At the ML-DFT-r2SCAN level, cubic intermetallic Am4Bi3 (I-43d) shows a plasma frequency of 1.3 eV.